tetragonal GdLaO2Te [I4mm]
functional: ML-DFT-r2SCAN
ωLO,max at Γ: 528 cm-1

MgMn5O12 [C2/m]
functional: ML-r²SCAN+U+rVV10
ωLO,max at Γ: 719 cm-1

Ba8Bi3SbSe2 [C2]
functional: ML-DFT-r2SCAN
ωLO,max at Γ: 144 cm-1

monoclinic Si3As4CO18 [P21]
functional: ML-DFT-r2SCAN
ωLO,max at Γ: 1347 cm-1

cubic Y5AgSe8 [F-43m]
functional: ML-r²SCAN+rVV10
ωLO,max at Γ: 243 cm-1

Ba3Sr9Se4S8 [R32]
functional: ML-r²SCAN+rVV10
ωLO,max at Γ: 271 cm-1

Cs6Bi2Mo3S2O13 [P-1]
functional: ML-DFT-r2SCAN
ωLO,max at Γ: 910 cm-1

CaY2HfSe6 [P21]
functional: ML-DFT-r2SCAN
ωLO,max at Γ: 261 cm-1

monoclinic Mn3Hf6Li3N11 [P21/c]
functional: ML-DFT-r2SCAN
ωLO,max at Γ: 720 cm-1

monoclinic Fe6O5F7 [C2]
functional: ML-r²SCAN+U
ωLO,max at Γ: 731 cm-1

tetragonal MnSr2CaS4 [I4/mmm]
functional: ML-DFT-r2SCAN
ωLO,max at Γ: 331 cm-1

monoclinic AgLi3Rb4Cl8 [Pc]
functional: ML-r²SCAN+rVV10
ωLO,max at Γ: 401 cm-1

K3LiZr2Te6 [C2/m]
functional: ML-r²SCAN+rVV10
ωLO,max at Γ: 240 cm-1

monoclinic Ba4SrS5 [C2/m]
functional: ML-DFT-r2SCAN
ωLO,max at Γ: 266 cm-1

tetragonal Mg3Na7Br13 [I4/mcm]
functional: ML-r²SCAN+rVV10
ωLO,max at Γ: 320 cm-1

orthorhombic AlBa3Te4Br [Pnma]
functional: ML-r²SCAN+rVV10
ωLO,max at Γ: 363 cm-1